Output of a DFT surrogate for possibly hypothetical materials (not simulated directly)

- amorphous Sb35Se41As24: ML-r2SCAN+rVV10 (remark: a learned potential made the glass) dens. 5.2 g/cm3